| Formula | Functional | Remark | Φ_Bp [eV] |
|---|---|---|---|
| film of hexagonal AuSn (10-10) on cubic ErNiSb (100) | ML-r2SCAN+rVV10 with HSE06 band edges | this method failed a lab check; 4f levels left out | 0.15 |